All results below come from a machine-learned surrogate that estimates what the named method would give; none is a calculation or measurement. Some random noise has been added.

The interfacial dopant segregation energy for Al on a host lattice site at the interface between WP2 and Si(111) (remark: an idealized interface), according to ML-estimated r2SCAN, is -1.54 eV.
Method: ML-estimated HSE06; property: neutral complex binding energy; structure: zinc-blende CdTe containing interstitial Fe and one H atom in an interstitial position as nearest neighbours; value: about 2.5 eV.
Density functional theory with ML-estimated HSE06 puts the interstitial-to-cluster binding energy for a single ZnV defect in silicon after capturing one C atom in an interstitial position (remark: all defects neutral) at 5.74 eV.
With ML-estimated r2SCAN+rVV10, the relaxed interfacial work of separation for an overlayer of Ce(111) on rock salt-type ZrC(001) with N at a coverage of 1.25 ML at the buried interface (remark: this method has passed no lab check, and failed one on pairs that react) is about 1.4 J/m2.
